Neural-network predictions for possibly hypothetical materials (not first-principles results):

ML-DFT-r2SCAN gives (Tb,W)Ox-inserted amorphous SiO2/HfO2 (inserted cations: 50% Tb, 50% W) (remark: a learned potential made the glass; this method failed a lab check; the HfO2 is largely crystalline) a change in threshold voltage of -0.229 V.
ML-DFT-r2SCAN predicts that (Ra,Zr)Ox-inserted amorphous SiO2/HfO2 (inserted cations: 50% Ra, 50% Zr) (remark: a learned potential made the glass; this method failed a lab check; the HfO2 is largely crystalline) has a change in threshold voltage of -0.739 V.
ML-DFT-r2SCAN gives amorphous SiO2/HfO2 with an oxide layer of 75% P and 25% Pr (remark: a learned potential made the glass; this method failed a lab check; the HfO2 is largely crystalline) a change in threshold voltage of -0.513 V.
ML-DFT-r2SCAN predicts that (Ra,Al)Ox-inserted amorphous SiO2/HfO2 (inserted cations: 75% Ra, 25% Al) (remark: a learned potential made the glass; this method failed a lab check; the HfO2 is largely crystalline) has a change in threshold voltage of -0.882 V.